Estimates for ideal, clean interfaces

## Fm-3m Ni(100) on P6422 TaSi2(10-10)
ML-r²SCAN+rVV10 results
work per unit area to separate the interface into two free surfaces: 4.44 J m⁻²

## orthorhombic ZrPtGe (100)/tetragonal PtS (110) junction
ML-r²SCAN+rVV10 results
remark: this method failed a lab check: work of separation
work per unit area to separate the interface into two free surfaces: 3.91 J m⁻²